Estimated by a model fitted to DFT

Q: What does surrogate r2SCAN+rVV10 give for a film of Cu (111) on Ag₂SO₄ (001) (remark: this method failed a lab check: work of separation)?
A: The work of separation per unit area is 1.4 J/m2.

Task: estimate the surrogate r2SCAN+rVV10 result for a film of AlB2-type YSi₂ (101̄0) on Ta₃Al₂C (110).
Answer: work of separation per unit area 3.3 J/m2

Task: estimate the surrogate r2SCAN+rVV10 result for a film of Fe₃Si (110) on Ni₂In₃ (011̄1).
Answer: work of separation per unit area 2.4 J/m2

Q: What does surrogate r2SCAN+rVV10 give for a film of ScPt (111) on PtIn₂ (111)?
A: The work of separation per unit area is 2.6 J/m2.